Surrogate-model predictions

1. Cmmm BiTi8O7(010) on Immm Ti3B4(001): ML-r2SCAN+rVV10 work of separation 2.88 J/m^2
2. cubic CeO<sub>2</sub>(111) covered by α-Al(100): ML-r2SCAN+rVV10 (remark: this method failed a lab check: work of separation) work of separation 1.59 J/m^2